Surrogate-model predictions

Formula & Method & Remark & Result \\
\hline
monoclinic NbTe2(20-1) on top of tetragonal BiOF(001) & surrogate r2SCAN+rVV10 & this method failed a lab check: work of separation & work of separation (WoS) 0.31 J m⁻² \\
R-3m SrSn2As2(0001) on I4/mcm Hf2Ge(101) & surrogate r2SCAN+rVV10 & - & work of separation (WoS) 1.4 J m⁻² \\
tetragonal Nb5Ge3(101) on top of orthorhombic SrCO3(001) & surrogate r2SCAN+rVV10 & this method failed a lab check: work of separation & work of separation (WoS) 1.29 J m⁻² \\
cubic TiC(100) on top of cubic ScAs(100) & surrogate r2SCAN+rVV10 & - & work of separation (WoS) 1.13 J m⁻² \\
Pm-3n Nb3Pt(100) on Pm-3m FeNi3(100) & surrogate r2SCAN+rVV10 & - & work of separation (WoS) 5.05 J m⁻² \\
C40 TaGe2(10-11) on top of tetragonal MoO2(001) & surrogate r2SCAN+rVV10 & - & work of separation (WoS) 1.81 J m⁻² \\
α-Ta(111) on top of hexagonal Hf5Si3(0001) & surrogate r2SCAN+rVV10 & - & work of separation (WoS) 5.14 J m⁻² \\
hexagonal Cd(0001) on top of cubic AuZn(110) & surrogate r2SCAN+rVV10 & - & work of separation (WoS) 1.5 J m⁻² \\
hexagonal TiSe(10-10) on top of α-ZnAl2S4(110) & surrogate r2SCAN+rVV10 & this method failed a lab check: work of separation & work of separation (WoS) 0.91 J m⁻² \\
orthorhombic IrGe(001) on top of thortveitite-type Lu2Si2O7(010) & surrogate r2SCAN+rVV10 & this method failed a lab check: work of separation & work of separation (WoS) 1.25 J m⁻² \\
bcc Mo(100) on top of tetragonal CuGaSe2(110) & surrogate r2SCAN+rVV10 & this method failed a lab check: work of separation & work of separation (WoS) 2.61 J m⁻² \\
pyrite-type PdAs2(110) on top of tetragonal CdSnAs2(110) & surrogate r2SCAN+rVV10 & this method failed a lab check: work of separation & work of separation (WoS) 1.22 J m⁻² \\
rhombohedral NaInSe2(01-12) on top of rhombohedral RbSmO2(10-14) & surrogate r2SCAN+rVV10 & - & work of separation (WoS) 0.48 J m⁻² \\
rhombohedral IrF3(10-11) on top of orthorhombic Ge2ON2(010) & surrogate r2SCAN+rVV10 & - & work of separation (WoS) 1.88 J m⁻² \\
Fm-3m Pb(111) on P-62m TaN(10-10) & surrogate r2SCAN+rVV10 & - & work of separation (WoS) 2.29 J m⁻² \\
Im-3m Ta(110) on R-3m GeSb2Te4(0001) & surrogate r2SCAN+rVV10 & this method failed a lab check: work of separation & work of separation (WoS) 2.42 J m⁻² \\
orthorhombic MgSiN2(100) on top of monoclinic Nb2O5(001) & surrogate r2SCAN+rVV10 & - & work of separation (WoS) 1.77 J m⁻² \\
Li(110)/Si-ended RuSi(111) interface & surrogate r2SCAN+rVV10 & this method has passed no lab check, and failed one on pairs that react & interfacial cleavage energy 2.54 J m⁻² \\
tetragonal WSi2(101) on top of α-Ta(110) & surrogate r2SCAN+rVV10 & - & work of separation (WoS) 4.61 J m⁻² \\
trigonal BiPO4(10-10) on top of cubic Rb2O(100) & surrogate r2SCAN+rVV10 & - & work of separation (WoS) 0.67 J m⁻² \\
cubic TiC(100) on top of hexagonal NbAu2(10-10) & surrogate r2SCAN+rVV10 & - & work of separation (WoS) 3.32 J m⁻² \\
double perovskite Ca3WO6(001) on top of cubic PbSe(110) & surrogate r2SCAN+rVV10 & - & work of separation (WoS) 0.69 J m⁻² \\
cubic BaMoO3(100) on top of orthorhombic LaAsTe(001) & surrogate r2SCAN+rVV10 & this method failed a lab check: work of separation & work of separation (WoS) 1.6 J m⁻² \\
I4/mcm Ba3SiO5(112) on F-43m AlSb(110) & surrogate r2SCAN+rVV10 & - & work of separation (WoS) 0.76 J m⁻² \\